# Output of a DFT surrogate for real and hypothetical materials (not calculations)

PdSnSe$_4$ (palladium tin selenide) (C2/m) / ML-r²SCAN+rVV10 / hole mass 0.50 m_e
ZrTiInN (zirconium titanium indium nitride) (P6$_3$mc), neutral N-site vacancy, nitrogen-rich environment / ML-r²SCAN / defect formation energy 4.62 eV
amorphous Si$_{18.2}$Sc$_{14.5}$Y$_{2.5}$Al$_{1.1}$O$_{63.6}$ / ML-HSE (remark: a learned potential made the glass) / estimated gap with tail states 5.61 eV
interface between YPt$_2$ and GaSb(110) / ML-r²SCAN / interface energy 0.28 J/m²